Machine-learning estimates, not calculations

1. I4/mmm lanthanum oxytelluride (103)/P4$_2$/mnm titanium dioxide (100) interface: ML-r²SCAN+rVV10 work of separation (WoS) 1.1 J m-2
2. Pm-3m Pd3Sn(111) on P4mm PbTiO3(100): ML-r²SCAN+rVV10 (remark: this method failed a lab check: work of separation) work of separation (WoS) 1.01 J m-2
3. Fd$\bar{3}$m magnesium indium sulfide (100)/I4/mcm tribarium silicate (110) interface: ML-r²SCAN+rVV10 work of separation (WoS) 1.14 J m-2
4. I4/mmm tungsten disilicide (110)/Fm$\bar{3}$m barium fluoride (111) interface: ML-r²SCAN+rVV10 (remark: this method failed a lab check: work of separation) work of separation (WoS) 1.07 J m-2
5. P2$_1$/c Pd$_7$Se$_2$(100)/P6$_3$/m Ti$_3$Se$_4$(10$\bar{1}$0) interface: ML-r²SCAN+rVV10 work of separation (WoS) 2.09 J m-2
6. zinc(0001)/zinc oxide (11$\bar{2}$0): ML-r²SCAN+rVV10 (remark: this method failed a lab check: a work of adhesion's change between two substrates) interfacial cleavage energy 1.02 J m-2
7. I4$_1$md tantalum phosphide (101)/C2/m zinc pyrovanadate (111) interface: ML-r²SCAN+rVV10 (remark: this method failed a lab check: work of separation) work of separation (WoS) 1.8 J m-2
8. Pnma phosphorus pentoxide (100)/Fm$\bar{3}$m zirconia(110) interface: ML-r²SCAN+rVV10 work of separation (WoS) 0.59 J m-2
9. P63/mmc Ru(0001) on P4mm BaTiO3(100): ML-r²SCAN+rVV10 (remark: this method failed a lab check: work of separation) work of separation (WoS) 1.96 J m-2
10. C2/m Ni3Sn4(100) on Cmcm TaB(010): ML-r²SCAN+rVV10 work of separation (WoS) 4.55 J m-2
11. P$\bar{6}$2m calcium monophosphide (10$\bar{1}$0)/Cmce BaSiN$_2$(010) interface: ML-r²SCAN+rVV10 work of separation (WoS) 1.23 J m-2
12. P4/nmm TaMoN(001) on P-6m2 NbN(10-12): ML-r²SCAN+rVV10 work of separation (WoS) 2.86 J m-2